According to ML-r²SCAN, a dilute Pt impurity in cubic Ir (Fm3̄m, #225) has a solution energy E_sol (elemental solute reference) of 0.26 eV.
At the ML-HSE06 on a learned potential's paths level, H migration by the interstitial mechanism in La(HF)(AlF4)2F (P21/m) (charge: 1, path: the easiest) shows a diffusion energy barrier of 0.34 eV.
According to ML-HSE, monoclinic Bi₄CsNa₃S₁₂Th₂ (Pm, #6) has an estimated energy band gap of 2.12 eV.
According to ML-r2SCAN+rVV10 with HSE06 band edges, Sb on Te's site in Ag2Al2TeSe3 (C2) (in the growth that favours it most) (remark: further charges may be stable) has a midgap formation energy of 1.09 eV.
According to ML-RPBE, a monoclinic Ga₂Mg₃O₄(101̄) slab (P2₁/m, #11) has a RPBE ΔE_ads(*O) of -0.05 eV.
At the ML-r2SCAN+rVV10 with HSE06 band edges level, the ZrSiTe–1L h-BN interface (remark: this method failed a lab check) shows an electron injection barrier of 3.74 eV.
At the ML-r2SCAN+rVV10 level, a-Si-Ga (32 at.% Ga, balance Si, mass density 2.241 g cm⁻³) (remark: a learned potential made the glass) shows a Young's modulus of 105 GPa.
At the ML-r²SCAN level, BaW on amorphous HfO2 (remark: a learned potential made the glass; this method failed a lab check) shows an effective work function (EWF) of 3.28 eV.
According to ML-HSE, a monoclinic ClH₅I₂Rb₄Tc(011) slab (P2/c, #13) (from the bulk band edges) has a valence band maximum below the vacuum level of 4.93 eV.
At the ML-r2SCAN+rVV10 with HSE06 band edges level, Zr on La's site in SrLaSbTe (R3m) (remark: further charges may be stable) shows a transition level ε(+/0) measured from the VBM of 0.87 eV.
At the ML-r2SCAN+rVV10 level, Ge/As site exchange in trigonal AsGeSe₃ (P3̄1m, #162) (charge: 0) shows an antisite pair formation energy (nearby sites) of 1.07 eV.
According to ML-r2SCAN+rVV10 with HSE06 band edges, a Ca₄As₂O(001)/trigonal SiO₂(101̄1) junction, fit 3 has a VBO (Ca₄As₂O − SiO₂) of 4.73 eV.